{"compound": "SnPdEr(110) surface", "space_group": "F-43m", "method": "ML-r2SCAN", "scalar surface stress ½ Tr f (positive if tensile) [N/m]": 1.0}
{"compound": "Na2SrCaP2O8(001) surface", "space_group": "C2/c", "method": "ML-r2SCAN", "scalar surface stress ½ Tr f (positive if tensile) [N/m]": 0.5}
{"compound": "PtYB(100) surface", "space_group": "P213", "method": "ML-r2SCAN", "scalar surface stress ½ Tr f (positive if tensile) [N/m]": 0.7}
{"compound": "AgSbTeRh4S(10-12) surface", "space_group": "P6/mmm", "method": "ML-r2SCAN", "scalar surface stress ½ Tr f (positive if tensile) [N/m]": 1.3}